Please note that all values here are machine-learned estimates of the indicated method's results, not actual calculations or measurements. Some random noise has been added.

Our ML-estimated r2SCAN estimate of the interfacial dopant segregation energy for a single Ru interstitial at the interface of Mo8P5 on Si(111) (remark: an idealized interface) is -1.7 eV.
ML-estimated r2SCAN predicts the dopant segregation energy (best interface site relative to the semiconductor interior, negative if the interface is preferred) for an interstitial B atom at the interface that Si(001) forms with PdGe (remark: an idealized interface) to be -3.1 eV.
Applied to the Cl_i defect at the interface that Si(001) forms with amorphous Hf0.5Zr0.5O1.45N0.36 (remark: an idealized interface; a learned potential made the glass), ML-estimated r2SCAN gives the best-site segregation energy (interface minus semiconductor interior) as -3.4 eV.
If ML-estimated r2SCAN is used for substitutional In on the Si site where IrGa meets Si(111) (remark: an idealized interface), the resulting dopant segregation energy is -1.3 eV.
